Machine-learning estimates, not calculations

Calculations on a complex of an interstitial vanadium atom and a tellurium atom occupying an oxygen lattice site in theta-Al₂O₃ with ML-estimated HSE06 (remark: shallow levels aren't counted) yield an E(2+/3+) - E_VBM of 0.95 eV.
Calculations on Alᵢ diffusion in monoclinic ZrO₂ (space group No. 14) (1+ charge state) with ML-HSE06 yield a migration barrier of 2.53 eV.
With ML-HSE06, we obtain for a complex of a phosphorus substitutional and a lanthanum substitutional in diamond cubic Si a pair binding energy (E_F at midgap, isolated defects minus complex) of 1.05 eV.
Calculations on Se migration by the interstitial mechanism in C (space group Fd-3m) (diamond-cubic, charge 0) with ML-estimated r²SCAN yield a migration barrier of 4.56 eV.